# Machine-learning estimates for real and hypothetical materials (not first-principles results)

Calculations on a neutral Se-site vacancy in Sr10As2Se7 (Pnnm, no. 58) (Se-rich chemical potentials) with ML-r2SCAN meta-GGA yield a defect formation energy of 5.04 eV.
Calculations on the (001) surface of SrAl(HAsO4)(AsO4)·2H2O (P21) with ML-r2SCAN+rVV10 yield an ionization energy of 7.24 eV.